Surrogate-model predictions

| crystal | method | remark | result |
|---|---|---|---|
| P63/mmc NbSe2(0001) on I4/mcm V5Si3(101) | surrogate r2SCAN+rVV10 | - | work of interfacial separation 2.2 J m⁻² |
| Sb(0001) on a fluorite-type PbF2(111) substrate | surrogate r2SCAN+rVV10 | this method failed a lab check: a work of adhesion's change between two substrates | work of separation (WoS) 0.3 J m⁻² |
| Ag2F(10-10) deposited on PbO(100) | surrogate r2SCAN+rVV10 | this method failed a lab check: work of separation | work of interfacial separation 0.7 J m⁻² |
| Pt2Ge(10-11) deposited on Rb2O(110) | surrogate r2SCAN+rVV10 | this method failed a lab check: work of separation | work of interfacial separation 1.5 J m⁻² |
| P63/mmc K3As(0001) on P-3m1 TiS2(0001) | surrogate r2SCAN+rVV10 | - | work of interfacial separation 0.8 J m⁻² |
| ZrIr3(111) deposited on Nb(110) | surrogate r2SCAN+rVV10 | - | work of interfacial separation 5.1 J m⁻² |
| LiTl(110) deposited on Mo3Ge(100) | surrogate r2SCAN+rVV10 | - | work of interfacial separation 2.3 J m⁻² |
| NbAu2(10-10) deposited on NbGa3(101) | surrogate r2SCAN+rVV10 | - | work of interfacial separation 4.2 J m⁻² |
| β-Co(111) deposited on RbLaO2(10-14) | surrogate r2SCAN+rVV10 | this method failed a lab check: work of separation | work of interfacial separation 0.8 J m⁻² |
| NbAs(103) deposited on Sn(110) | surrogate r2SCAN+rVV10 | - | work of interfacial separation 1.5 J m⁻² |
| Ba2ZrO4(001) deposited on Ba2ZnAs2(010) | surrogate r2SCAN+rVV10 | - | work of interfacial separation 0.5 J m⁻² |
| Be(0001) deposited on ErNiSb(110) | surrogate r2SCAN+rVV10 | this method failed a lab check: work of separation | work of interfacial separation 2.2 J m⁻² |
| P63/mmc MoSe2(0001) on P-3m1 HfSe2(0001) | surrogate r2SCAN+rVV10 | - | work of interfacial separation 0.3 J m⁻² |
| Nb3Al2C(100) deposited on Bi4Se3(0001) | surrogate r2SCAN+rVV10 | - | work of interfacial separation 1.8 J m⁻² |
| P63/mmc V2AlC(0001) on I4/mcm Hf2Ge(101) | surrogate r2SCAN+rVV10 | - | work of interfacial separation 3.9 J m⁻² |
| Fm-3m Pt(100) on F-43m ScAuSn(100) | surrogate r2SCAN+rVV10 | this method failed a lab check: work of separation | work of interfacial separation 3.9 J m⁻² |